Estimates from a network trained on simulations for real and hypothetical materials (not first-principles results)

Ni2ZrIn (Fm-3m) | ML-r²SCAN+rVV10 | predicted band gap 0.00 eV
Cr7Co2 (P-3m1), (01-13) surface | ML-DFT-r2SCAN | workfunction 4.43 eV
YTaN$_2$ (Pnma) | ML-DFT-r2SCAN | intrinsic resistivity at 300 K 64 uOhm cm
Bi2Mg9Te6 (I213) | ML-DFT-HSE06 | predicted band gap 2.05 eV
AgCd$_2$As$_6$ (I2$_1$2$_1$2$_1$) | ML-DFT-r2SCAN | E$_f$ -0.02 eV/atom
LaCuOSe (P4/nmm), Zr on La's site | ML-DD-RSH-CAM (remark: further charges may be stable) | trap level E$_t$ − E$_v$ (+1/0) 1.99 eV
(101)-oriented Cu$_2$AuSbSe$_4$ surface (I$\bar{4}$2m) | ML-r²SCAN+rVV10 | workfunction 5.31 eV
BaSnO$_3$/KTaO$_3$, coherently strained to (001)-oriented NaNbO$_3$ | an ML model of a dielectric-dependent hybrid+SOC (remark: this method failed a lab check) | valence band lineup (BaSnO$_3$ measured from KTaO$_3$) -0.16 eV
NdTe (100)/TiSi (110) | ML-r²SCAN+rVV10 (remark: this method failed a lab check) | work per unit area to separate the interface into two free surfaces 1.41 J/m2
Sn(100) on Ta3N5(110) (pseudobrookite structure) | ML-r²SCAN+rVV10 with HSE06 band edges | Schottky barrier to the conduction band 0.25 eV
MgZnSe$_2$ (P$\bar{4}$m2), Cr-on-Zn substitution (CrZn) | ML-r²SCAN+rVV10 with HSE06 band edges (remark: further charges may be stable) | trap level E$_t$ − E$_v$ (+1/0) 0.87 eV
Y (0001)/1L-WSSe (S side down) junction | ML-r²SCAN+rVV10 | unrelaxed work of separation W$_{sep}$ 2.24 J/m2
ZrFe$_{10}$Si$_2$ (Immm) | ML-DFT-r2SCAN | ħω_p 3.17 eV
In$_{0.5}$Al$_{0.1875}$Ga$_{0.3125}$As/Al$_{0.5625}$Ga$_{0.4375}$As$_{0.375}$Sb$_{0.625}$, coherently strained to (110)-oriented GaAs | ML-HSE06+SOC (remark: this method failed a lab check) | conduction band lineup (Al$_{0.5625}$Ga$_{0.4375}$As$_{0.375}$Sb$_{0.625}$ measured from In$_{0.5}$Al$_{0.1875}$Ga$_{0.3125}$As) 0.22 eV
(001)-oriented Ta$_3$W$_2$Mo$_3$ surface (Pmmm) | ML-DFT-r2SCAN | workfunction 4.69 eV
Sc4GaRe4N2 (P-6m2) | ML-DFT-r2SCAN | K$_0$ 203 GPa
Li$_2$HfSe$_3$ (C2/m) | ML-DFT-r2SCAN | K$_0$ 43.3 GPa
(100)-oriented Cr$_3$O$_2$Ge$_2$ surface (Immm) | ML-DFT-r2SCAN | workfunction 4.32 eV
Hf5Sn3S (P63/mcm), (11-22) surface | ML-DFT-r2SCAN | γ$_{surf}$ 1.40 J/m2
monolayer MoTe2 on Pb(111) | ML-r²SCAN+rVV10 | unrelaxed work of separation W$_{sep}$ 0.43 J/m2
Nb6C5 on GaP(110) | ML-DFT-r2SCAN | interfacial energy 0.99 J/m2
Ca4MnFeN4 (P21) | ML-r²SCAN+rVV10 | hole effective mass m$_h$* 4.3 m0
Na$_3$NpHf$_2$N$_6$ (C2/m) | ML-DFT-r2SCAN | predicted band gap 0.91 eV
(101)-oriented Ca$_2$MoO$_5$ surface (Pnma), from the bulk band edges | ML-DFT-r2SCAN | E$_{vac}$ − E$_{VBM}$ 6.06 eV
CdSiHfS$_4$ (Cm), at 300 K | ML-DFT-r2SCAN | phonon thermal conductivity of the isotopically pure crystal 1.77 W/m·K
amorphous As75Al13Sc12 oxide | an ML model of a learned potential | volumetric mass density 3.45 g cm⁻³
Cs$_2$Zn$_2$ThTe$_3$S$_2$ (Cmcm) | ML-DFT-HSE06 | predicted band gap 2.00 eV
(010)-oriented La$_2$PtS surface (Cmcm) | ML-DFT-r2SCAN | workfunction 2.38 eV
Sc8In5Fe12Si5Ir10 (Pmmn) | ML-DFT-r2SCAN | ħω_p 1.81 eV
(112)-oriented Cr$_4$Be$_{11}$ surface (Pmmm) | ML-DFT-r2SCAN | γ$_{surf}$ 2.73 J/m2
β-Al$_{1.25}$In$_{0.5}$Ga$_{0.25}$O$_3$/β-In$_{0.25}$Al$_{0.75}$GaO$_3$, coherently strained to (001)-oriented β-Al$_{1.25}$Ga$_{0.75}$O$_3$ | an ML model of a dielectric-dependent hybrid+SOC (remark: this method failed a lab check) | conduction band lineup (β-Al$_{0.75}$In$_{0.25}$GaO$_3$ measured from β-Al$_{1.25}$In$_{0.5}$Ga$_{0.25}$O$_3$) 0.07 eV
MgCdTl2GeTe3 (Pmc21) | ML-HSE06 with spin-orbit coupling where it matters, averaged at 300 K, over all directions | average effective mass of holes with the HSE06 hybrid functional 0.40 m0